Surrogate-model predictions

Compound	Method	Remark	Work of separation [J/m²]
Fd-3m ScNi2(111) on P6/mmm ScB2(10-11)	surrogate r²SCAN+rVV10	-	3.77
TiGa3(001)/GaP(110) junction	surrogate r²SCAN+rVV10	this method failed a lab check: work of separation	1.76
KErS2(0001)/Na2Se(110) junction	surrogate r²SCAN+rVV10	-	0.3
P42/mnm RuO2(110) on Fm-3m Pb(100)	surrogate r²SCAN+rVV10	-	1.37
SmRh(100)/W2C(010) junction	surrogate r²SCAN+rVV10	-	4.72
TaSi2(0001)/IrSi(101) junction	surrogate r²SCAN+rVV10	-	3.54
Pm-3m NiAl(111) on F-43m CuBr(111)A	surrogate r²SCAN+rVV10	this method failed a lab check: work of separation	2.04
Pm-3m YPd3(100) on P63/mmc BN(0001)	surrogate r²SCAN+rVV10	this method failed a lab check: work of separation	0.66
YH2(111)/cubic ZnS(111)B junction	surrogate r²SCAN+rVV10	this method failed a lab check: work of separation	1.48
Zr(0001)/HfB2(0001) junction	surrogate r²SCAN+rVV10	-	8.06
Pb(111)/Sr3SnO(100) junction	surrogate r²SCAN+rVV10	-	1.16
Th(111)/PrB6(111) junction	surrogate r²SCAN+rVV10	-	2.44